These calculated values have been blurred a little, so none is exact

{"formula": "diamond-cubic C", "sg": "Fd-3m, cubic", "case": "interstitial hafnium diffusion, q = 0", "xc": "approximate hybrid DFT (HSE06)", "migration energy (Em) for three-dimensional transport [eV]": 3.41}
{"formula": "monoclinic ZrO2", "sg": "P21/c, monoclinic", "case": "interstitial hydrogen diffusion, q = +1", "xc": "approximate DFT (r2SCAN)", "migration energy barrier Em parallel to the (1 0 0) plane [eV]": 0.38}
{"formula": "zinc-blende BAs", "sg": "F-43m, cubic", "case": "interstitial molybdenum diffusion, q = +1, unpaired electrons: 1", "xc": "approximate hybrid DFT (HSE06)", "remark": "If the spin changes on the way, to 3 unpaired electrons, the barrier in r2SCAN could be as low as 3.10 eV; If the spin changes on the way, to 3 unpaired electrons, the barrier in HSE06 could be as low as 3.05 eV", "migration energy (Em) for three-dimensional transport [eV]": 3.27}
{"formula": "orthorhombic YF3", "sg": "Pnma, orthorhombic", "case": "interstitial boron diffusion, q = -1, unpaired electrons: 2", "xc": "approximate hybrid DFT (HSE06)", "remark": "In HSE06 the form with 0 unpaired electrons is 0.13 eV lower, and its own barrier is 1.29 eV", "migration energy barrier Em parallel to the (1 0 0) plane [eV]": 1.32}
{"formula": "HfO2", "sg": "Pca21", "case": "N migration by the vacancy mechanism, polar orthorhombic, on O's site, paired with a vacancy of O, charge -1", "xc": "approximate hybrid DFT (HSE06)", "remark": "The program warned of excitonic_instability at the lowest form or on the highest hop, so an electronic state may not be the lowest; At the highest saddle the closed shell isn't the lowest electronic state; If the spin changes on the way, to 2 unpaired electrons, the barrier in HSE06 could be as low as 3.03 eV", "migration energy along [0 0 1] [eV]": 3.11}
{"formula": "tetragonal SnO", "sg": "P4/nmm, tetragonal", "case": "interstitial potassium diffusion, q = +1", "xc": "approximate DFT (r2SCAN)", "migration energy barrier Em parallel to the (0 0 1) plane [eV]": 0.26}
{"formula": "Au", "case": "interstitial nitrogen diffusion", "xc": "approximate DFT (r2SCAN)", "migration energy (Em) for three-dimensional transport [eV]": 0.78}
{"formula": "Si", "case": "interstitial chromium diffusion, q = +1, unpaired electrons: 5", "xc": "approximate DFT (r2SCAN)", "migration energy (Em) for three-dimensional transport [eV]": 1.07}
{"formula": "Mo", "case": "diffusion of the Ru(Mo)-V(Mo) complex", "xc": "approximate DFT (r2SCAN)", "migration energy (Em) for three-dimensional transport [eV]": 0.78}
{"formula": "indium phosphide (InP)", "case": "interstitial ruthenium diffusion, q = 0, unpaired electrons: 2", "xc": "approximate DFT (r2SCAN)", "migration energy (Em) for three-dimensional transport [eV]": 0.8}
{"formula": "GaN", "sg": "P63mc", "case": "Cl migration by the interstitial mechanism, wurtzite, charge +1", "xc": "approximate DFT (r2SCAN)", "migration energy (Em) for three-dimensional transport [eV]": 1.09}
{"formula": "GaP", "sg": "F-43m", "case": "Ti migration by the vacancy mechanism, zinc-blende, on Ga's site, paired with a vacancy of Ga, charge -2", "xc": "approximate DFT (r2SCAN)", "migration energy (Em) for three-dimensional transport [eV]": 1.94}
{"formula": "α-quartz SiO2", "sg": "P3221, trigonal", "case": "interstitial chromium diffusion, q = +2, unpaired electrons: 4", "xc": "approximate hybrid DFT (HSE06)", "migration energy along [0 0 1] [eV]": 0.49}
{"formula": "gallium arsenide (GaAs)", "case": "interstitial tin diffusion, q = 0", "xc": "approximate DFT (r2SCAN)", "remark": "The lowest form's or the saddle's largest moves, in the smaller cell and then in HSE06, add up to over 0.8 Å, so HSE06's value is less sure", "migration energy (Em) for three-dimensional transport [eV]": 0.83}
{"formula": "4H-SiC", "sg": "P63mc, hexagonal", "case": "diffusion of the O(Si)-V(Si) complex, q = 0, unpaired electrons: 2", "xc": "approximate DFT (r2SCAN)", "remark": "In r2SCAN the search met a form with two or more host atoms on other elements' sites, 5.6 eV under the path's top; The r2SCAN search in 96 sites also met a path whose top is at only about 6.6 eV; If the spin changes on the way, to 0 unpaired electrons, the barrier in r2SCAN could be as low as 5.44 eV; If the spin changes on the way, to 0 unpaired electrons, the barrier in HSE06 could be as low as 5.82 eV, or lower if opposite spins part; In r2SCAN, in the smaller cell, this record's own spin lies at only 6.23 eV at the highest saddle of the path with 0 unpaired electrons", "migration energy barrier Em parallel to the (0 0 1) plane [eV]": 7.85}
{"formula": "LaAlO3", "sg": "R-3c", "case": "Sn migration by the interstitial mechanism, rhombohedral, charge 0", "xc": "approximate DFT (r2SCAN)", "remark": "r2SCAN's barrier changed by -0.60 eV from the smaller supercell to the larger, so it may not be converged in the cell's size", "migration energy (Em) for three-dimensional transport [eV]": 1.57}
{"formula": "α-quartz GeO2", "sg": "P3121, trigonal", "case": "diffusion of the Cl(O)-V(O) complex, q = +1", "xc": "approximate hybrid DFT (HSE06)", "migration energy along [0 0 1] [eV]": 3.9}
{"formula": "bixbyite Y2O3", "sg": "Ia-3, cubic", "case": "interstitial potassium diffusion, q = +1", "xc": "approximate DFT (r2SCAN)", "migration energy (Em) for three-dimensional transport [eV]": 2.04}
{"formula": "aluminum arsenide (AlAs)", "case": "interstitial iron diffusion, q = 0, unpaired electrons: 2", "xc": "approximate hybrid DFT (HSE06)", "migration energy (Em) for three-dimensional transport [eV]": 0.65}
{"formula": "θ-Al2O3", "sg": "C2/m, monoclinic", "case": "interstitial indium diffusion, q = +3", "xc": "approximate DFT (r2SCAN)", "remark": "The r2SCAN search in the smaller supercell gave a path whose top lies 0.5 eV above this path's highest saddle in that same cell; In r2SCAN a form with the displaced host atom further from the guest, or the host further rearranged, lies up to 0.5 eV below the lowest compact form; The r2SCAN search in 100 sites also met a path whose top is at only about 0.8 eV", "migration energy along [0 1 0] [eV]": 1.02}
{"formula": "hexagonal BN", "sg": "P63/mmc, hexagonal", "case": "interstitial chlorine diffusion, q = -1", "xc": "approximate DFT (r2SCAN)", "migration energy barrier Em parallel to the (0 0 1) plane [eV]": 0.07}
{"formula": "ZnTe", "sg": "F-43m", "case": "Ni migration by the vacancy mechanism, zinc-blende, on Zn's site, paired with a vacancy of Zn, charge -2, unpaired electrons: 2", "xc": "approximate DFT (r2SCAN)", "migration energy (Em) for three-dimensional transport [eV]": 1.05}
{"formula": "Ta", "sg": "Im-3m", "case": "Mo migration by the vacancy mechanism, bcc, on Ta's site, paired with a vacancy of Ta", "xc": "approximate DFT (r2SCAN)", "migration energy (Em) for three-dimensional transport [eV]": 2.07}
{"formula": "bixbyite In2O3", "sg": "Ia-3, cubic", "case": "interstitial molybdenum diffusion, q = +6", "xc": "approximate DFT (r2SCAN)", "remark": "r2SCAN's barrier changed by -0.56 eV from the smaller supercell to the larger, so it may not be converged in the cell's size; In r2SCAN another form that isn't compact lies up to 0.7 eV below the one that the barrier counts from; The lowest form's or the saddle's largest moves, in the smaller cell and then in HSE06, add up to over 0.8 Å, so HSE06's value is less sure", "migration energy (Em) for three-dimensional transport [eV]": 2.56}
{"formula": "β-Si3N4", "sg": "P63/m, hexagonal", "case": "interstitial iron diffusion, q = 0, unpaired electrons: 2", "xc": "approximate hybrid DFT (HSE06)", "migration energy along [0 0 1] [eV]": 0.75}
{"formula": "zircon-type ZrSiO4", "sg": "I41/amd, tetragonal", "case": "interstitial boron diffusion, q = +3", "xc": "approximate hybrid DFT (HSE06)", "migration energy along [0 0 1] [eV]": 0.51}
{"formula": "ordered zinc-blende InGaAs2", "sg": "P-4m2, tetragonal", "case": "interstitial chlorine diffusion, q = +1", "xc": "approximate DFT (r2SCAN)", "migration energy barrier Em parallel to the (0 0 1) plane [eV]": 1.13}
{"formula": "rutile TiO2", "sg": "P42/mnm, tetragonal", "case": "interstitial tungsten diffusion, q = +6", "xc": "approximate DFT (r2SCAN)", "migration energy barrier Em parallel to the (0 0 1) plane [eV]": 1.68}
{"formula": "tetragonal SrTiO3", "sg": "I4/mcm, tetragonal", "case": "interstitial indium diffusion, q = +3", "xc": "approximate hybrid DFT (HSE06)", "migration energy (Em) for three-dimensional transport [eV]": 0.69}
{"formula": "HfSiO4", "sg": "I41/amd", "case": "C migration by the interstitial mechanism, zircon-type, charge +4", "xc": "approximate hybrid DFT (HSE06)", "migration energy along [0 0 1] [eV]": 2.01}
{"formula": "GaSb", "sg": "F-43m", "case": "Hf migration by the vacancy mechanism, zinc-blende, on Ga's site, paired with a vacancy of Ga, charge -2", "xc": "approximate hybrid DFT (HSE06)", "remark": "At the lowest form or the saddle a carrier is only weakly bound, and spreads over much of the supercell", "migration energy (Em) for three-dimensional transport [eV]": 1.75}
{"formula": "fluorite-type CaF2", "sg": "Fm-3m, cubic", "case": "interstitial nitrogen diffusion, q = +1, unpaired electrons: 2", "xc": "approximate DFT (r2SCAN)", "migration energy (Em) for three-dimensional transport [eV]": 0.54}